ML estimates for known or invented materials (not first-principles results):

ML-r2SCAN meta-GGA predicts that the La-Pt-Ti compound LaPt2Ti9 (#141) has an electronic density of states at the Fermi level N(EF) of 0.88 per eV per atom.
ML-r²SCAN+U predicts that RaCePa4Mn3O15 (#1) has an electronic density of states at the Fermi level N(EF) of 0.327 per eV per atom.
ML-r2SCAN meta-GGA gives cobalt rhodium antimonide (Co2RhSb) (#65) an electronic density of states at the Fermi level N(EF) of 0.430 per eV per atom.
ML-r2SCAN meta-GGA predicts that the W-Ru-Pt compound W4Ru5Pt (#123) has an electronic density of states at the Fermi level N(EF) of 0.640 per eV per atom.